Neither calculated nor measured, every value below is a machine-learned model's estimate of what the named method would find. Some random noise has been added.

The relaxed film-substrate work of separation for the Pt (001)-on-ZnO (10-10) interface carrying 9.5 atoms of fluorine per square nanometre (remark: this method failed a lab check: a work of adhesion's change between two substrates), according to ML-predicted r²SCAN+rVV10, is 1.0 J/m^2.
In the case of an interface holding 8.4 atoms/nm² of titanium between Pt (111) and baddeleyite-type ZrO2 (001) (remark: this method failed a lab check: a work of adhesion's change between two substrates), the relaxed work of separation (cost per unit area of detaching the film, with the impurity on the more favourable face) from ML-predicted r²SCAN+rVV10 is 2.0 J/m^2.
In ML-predicted r²SCAN+rVV10, the relaxed work of separation associated with the interface between Cu (001) and W5Si3 (101) containing 11.6 atoms/nm² of nitrogen (remark: this method has passed no lab check, and failed one on pairs that react) is 2.2 J/m^2.
The ML-predicted r²SCAN+rVV10 number for the relaxed work of separation of Al (111) on TaSi2 (11-21) with fluorine at 0.22 monolayer coverage trapped beneath the film (remark: this method has passed no lab check, and failed one on pairs that react) is 2.00 J/m^2.
Turning to Li (110) on AlN (11-20) with 5.6e14 fluorine atoms per square centimetre where the two meet (remark: this method failed its lab check), the ML-predicted r²SCAN+rVV10 work of separation after relaxation amounts to about 1.9 J/m^2.
Method: ML-predicted r²SCAN+rVV10; property: film-substrate work of separation (including relaxation, with the impurity remaining on the surface where it is more stable); structure: the Ag (111)/Ni2Si (210) interface with 5.6 atoms of nitrogen per square nanometre (remark: this method has passed no lab check, and failed one on pairs that react); value: 1.67 J/m^2.
